* LiRbPdS2 [Imm2]: ML-HSE06 predicted energy band gap 2.13 eV
* TeInS$_2$ [R$\bar{3}$m]: ML-r2SCAN+rVV10 plasma frequency 4.19 eV
* trigonal La$_2$O$_3$(0001)/trigonal TiS$_2$(0001) heterostructure: ML-r2SCAN+rVV10 with HSE06 band edges band offset VBM(La$_2$O$_3$) − VBM(TiS$_2$) -0.52 eV
* interface of ZnCdSe (Zn content 18.75%) with MgSeTe (Te content 6.25%) grown on InP(001): ML-HSE06 with spin–orbit coupling (remark: this method failed a lab check) band offset VBM(Zn$_{0.1875}$Cd$_{0.8125}$Se) − VBM(MgSe$_{0.9375}$Te$_{0.0625}$) 0.57 eV
* interface between ReZr and Al$_2$O$_3$, with 7 O/nm² at the interface: ML-r²SCAN (remark: a learned potential made the glass) rigid work of separation 2.67 J/m^2
* Li$_3$UV$_2$S$_6$ [C2/m], Mo dopant on a vanadium site ($\mathrm{Mo_{V}}$): ML-HSE06 (remark: further charges may be stable) donor level (+1/0) above E$_v$ 0.90 eV
* Mg2TeSe [I-42d]: ML-r2SCAN+rVV10 predicted energy band gap 2.99 eV
* amorphous P17As5Te51S27: ML-r2SCAN+rVV10 (remark: a learned potential made the glass) formation energy per atom 0.05 eV atom⁻¹
* H-terminated diamond(111) covered by Rh$_2$Si: ML-r2SCAN with HSE06 band edges (remark: this method failed a lab check) electron injection barrier 4.76 eV
* cubic ScF$_3$, vanadium dopant on a Sc site: ML-r2SCAN with HSE06 band edges (remark: further charges may be stable) acceptor level (0/-1) above E$_v$ 7.06 eV
* interface between CuZn(110) and SrSnO$_3$(001): ML-r2SCAN+rVV10 with HSE06 band edges electron injection barrier 0.33 eV
* interface between Pt(001) and MgO(001): ML-r2SCAN+rVV10 with HSE06 band edges electron injection barrier 4.21 eV
* HgBeTe2 [I-42d], N_Te, in the growth limit that most favours this defect: ML-r2SCAN+rVV10 with HSE06 band edges (remark: further charges may be stable) midgap formation energy 2.81 eV
* Na$_2$YIrO$_6$ [P2$_1$/c], neutral Y vacancy ($\mathrm{V_{Y}}$), yttrium chemical potential at its upper limit: ML-r²SCAN formation enthalpy 11.13 eV
* amorphous Zr-Li-O-N (cation ratio Zr:Li = 57:43, N/(N+O) = 0.2): ML-r2SCAN+rVV10 (remark: a learned potential made the glass) mass density (ρ) 4.62 g/cm^3
* amorphous Ca–Zr–Zn (70 at.% Ca, 17 at.% Zr and 13 at.% Zn): ML-r²SCAN (remark: a learned potential made the glass) formation energy per atom 0.10 eV atom⁻¹